Machine-learning estimates, not calculations

Formula	Method	Remark	Interfacial work of separation [J/m²]
Cmcm HfGe2(001) on R-3m RbLuS2(10-11)	ML-predicted r²SCAN+rVV10	this method failed a lab check: work of separation	1.1
Co2MnGa(100) with a CrB4(101) overlayer	ML-predicted r²SCAN+rVV10	-	4.64
Ba4As2O(001) with a K2PtS2(001) overlayer	ML-predicted r²SCAN+rVV10	-	0.66
Pm-3m TiRe(100) on P63/mmc Ti3SiC2(0001)	ML-predicted r²SCAN+rVV10	-	6.61
FeSi(110) with a LuS(100) overlayer	ML-predicted r²SCAN+rVV10	this method failed a lab check: work of separation	2.33
Ta-terminated 211 MAX-type Ta2AlC(0001)/La(111) interface	ML-predicted r²SCAN+rVV10	this method has passed no lab check, and failed one on pairs that react	3.13
Pm-3n Nb3Sn(110) on P2/c GdTaO4(010)	ML-predicted r²SCAN+rVV10	this method failed a lab check: work of separation	1.69
Cmcm ScSi(010) on I41md NbAs(001)	ML-predicted r²SCAN+rVV10	-	3.04
P6/mmm SrAg5(0001) on Pm-3m LaPd3(100)	ML-predicted r²SCAN+rVV10	-	2.78
Sr3GeO(010) with a cubic C(100) overlayer	ML-predicted r²SCAN+rVV10	-	1.46
Ta3AlC2(0001) with a Ti8C5(0001) overlayer	ML-predicted r²SCAN+rVV10	-	6.08
SrTiO3(110) with a K2PdCl6(110) overlayer	ML-predicted r²SCAN+rVV10	-	0.49
P6/mmm Li3N(11-20) on Pmn21 Cu2MgSiS4(010)	ML-predicted r²SCAN+rVV10	-	1.57
wurtzite-type ZnO(11−20)/Mg(0001) interface	ML-predicted r²SCAN+rVV10	this method failed a lab check: a work of adhesion's change between two substrates	1.42
RbO(001) with a V(100) overlayer	ML-predicted r²SCAN+rVV10	this method failed a lab check: work of separation	0.34
Fd-3m ZrMo2(110) on R-3m RbNdO2(10-14)	ML-predicted r²SCAN+rVV10	this method failed a lab check: work of separation	1.32